Task: estimate the ML-r2SCAN+U and HSE06 result for Ni2OsO4 (No. 141).
Answer: wavenumber ν̃ of the most intense IR line 624 1/cm

Task: estimate the ML-r2SCAN meta-GGA result for LiInS2 (No. 115).
Answer: wavenumber ν̃ of the most intense IR line 327 1/cm

Task: estimate the ML-r2SCAN meta-GGA result for Ba3Sr3Ge2O2 (No. 4).
Answer: wavenumber ν̃ of the most intense IR line 240 1/cm

Task: estimate the ML-r2SCAN meta-GGA result for Hf3SnO8 (No. 215).
Answer: wavenumber ν̃ of the most intense IR line 437 1/cm

Q: What does ML-r2SCAN meta-GGA give for Ba2TlHoO5 (Cmc21)?
A: The wavenumber ν̃ of the most intense IR line is 228 1/cm.

Q: What does ML-r2SCAN meta-GGA give for Ti4Tl4Bi3BrO18 (No. 15)?
A: The wavenumber ν̃ of the most intense IR line is 327 1/cm.

Task: estimate the ML-r2SCAN meta-GGA result for Cd3ZnO4 (No. 216).
Answer: wavenumber ν̃ of the most intense IR line 332 1/cm

Task: estimate the ML-r2SCAN meta-GGA result for CsEuF3 (No. 161).
Answer: wavenumber ν̃ of the most intense IR line 273 1/cm